Task: estimate the ML-r2SCAN+rVV10 with HSE06 band edges result for Pnma CaMnO3(010) on I41/amd TiO2(112).
Answer: valence band step from TiO2 to CaMnO3 0.26 eV

Q: What does ML-r2SCAN+rVV10 give for Ga15Si12Se45S28 glass (remark: a learned potential made the glass)?
A: The density is 3.46 g/cc.

Task: estimate the ML-r2SCANh result for CaGa2N2 in P63/mmc (remark: without LO-TO splitting).
Answer: maximum zone-center phonon frequency (no LO-TO splitting) 600 cm⁻¹

Task: estimate the ML-r2SCAN+U result for La and Pd on each other's sites in La3Pd2Sb3O14 in R-3m (charge: 0).
Answer: energy required to interchange two atoms on nearby lattice sites 2.15 eV